Machine-learning estimates, not calculations

R-3 BiI3(01-12) on I41/a BaWO4(112) / ML-estimated r2SCAN+rVV10 / work of separation 0.48 J/m²
film of CaF2-type NiSi2(111) on monoclinic Ga2Se3(010) / ML-estimated r2SCAN+rVV10 (remark: this method failed a lab check: work of separation) / work of separation 0.77 J/m²